Estimated by a model fitted to DFT

Calculations on hexagonal Zr5Ge3(0001) on top of cubic GaAs(111)A with ML-estimated r2SCAN+rVV10 (remark: this method failed a lab check: work of separation) yield a work of separation of 2.53 J/m^2.
Calculations on cubic FeCo(110) on top of cubic ZnGa2O4(110) with ML-estimated r2SCAN+rVV10 (remark: this method failed a lab check: work of separation) yield a work of separation of 1.86 J/m^2.
Calculations on C15 YRh2(100) on top of orthorhombic ZrSi(010) with ML-estimated r2SCAN+rVV10 yield a work of separation of 3.87 J/m^2.
Calculations on Al(111) on top of Sr-ended SrVO3(001) (cubic perovskite structure) with ML-estimated r2SCAN+rVV10 (remark: this method has passed no lab check, and failed one on pairs that react) yield a work of separation of 0.86 J/m^2.
Calculations on cubic Cu3Au(111) on top of cubic Fe(111) with ML-estimated r2SCAN+rVV10 yield a work of separation of 3.07 J/m^2.
With ML-estimated r2SCAN+rVV10, we obtain for W(110) on top of B-ended TaB2(0001) (aluminium diboride structure) (remark: this method has passed no lab check, and failed one on pairs that react) a work of separation of 4.97 J/m^2.
With ML-estimated r2SCAN+rVV10, we obtain for trigonal NiTe2(0001) on top of hexagonal Hf5Al3N(10-10) a work of separation of 1.79 J/m^2.
With ML-estimated r2SCAN+rVV10, we obtain for tetragonal CoPt(100) on top of cubic LaNi2(100) a work of separation of 3.74 J/m^2.
With ML-estimated r2SCAN+rVV10, we obtain for I4/mmm BaO2(110) on Pnma Ca2Ge(100) a work of separation of 0.98 J/m^2.
Calculations on P-3m1 Li2CeP2(10-11) on Fm-3m MgO(100) with ML-estimated r2SCAN+rVV10 yield a work of separation of 0.56 J/m^2.
Calculations on Sr(111) on top of Co-ended CoSi(111) (FeSi structure) with ML-estimated r2SCAN+rVV10 (remark: this method has passed no lab check, and failed one on pairs that react) yield a work of separation of 2.17 J/m^2.
Calculations on fcc Au(100) on top of hexagonal LaZn5(10-10) with ML-estimated r2SCAN+rVV10 yield a work of separation of 2.9 J/m^2.
Calculations on bcc Ta(110) on top of monoclinic NbAs2(20-1) with ML-estimated r2SCAN+rVV10 yield a work of separation of 4.69 J/m^2.
With ML-estimated r2SCAN+rVV10, we obtain for δ-NbN(100) on top of α-Ti3SiC2(10-12) a work of separation of 3.18 J/m^2.
With ML-estimated r2SCAN+rVV10, we obtain for rhombohedral Ti8C5(01-12) on top of tetragonal CoGa3(001) a work of separation of 3.09 J/m^2.
Calculations on rhombohedral CaCO3(10-14) on top of pyroxene-type BiGaO3(001) with ML-estimated r2SCAN+rVV10 yield a work of separation of 0.88 J/m^2.
With ML-estimated r2SCAN+rVV10, we obtain for hexagonal WC(10-10) on top of cubic ZrB12(110) a work of separation of 4.24 J/m^2.
With ML-estimated r2SCAN+rVV10, we obtain for fcc Rh(110) on top of cubic LaMg(110) a work of separation of 4.17 J/m^2.
With ML-estimated r2SCAN+rVV10, we obtain for hexagonal ScB2(11-20) on top of anti-Ruddlesden–Popper Ca4Bi2O(001) (remark: this method failed a lab check: work of separation) a work of separation of 1.21 J/m^2.
Calculations on CdSb-type ZnAs(100) on top of α-B6O(01-12) with ML-estimated r2SCAN+rVV10 yield a work of separation of 2.22 J/m^2.
With ML-estimated r2SCAN+rVV10, we obtain for Pnma IrGe(001) on P-3m1 Ag2F(10-10) a work of separation of 2.2 J/m^2.
Calculations on Tl(0001) on top of RuO2(110) (rutile structure) with ML-estimated r2SCAN+rVV10 (remark: this method has passed no lab check, and failed one on pairs that react) yield a work of separation of 1.36 J/m^2.
Calculations on orthorhombic SnS(100) on top of monoclinic YTaO4(001) with ML-estimated r2SCAN+rVV10 yield a work of separation of 0.36 J/m^2.
With ML-estimated r2SCAN+rVV10, we obtain for Pm-3m ScRh3(100) on Fm-3m Pd(110) a work of separation of 4.08 J/m^2.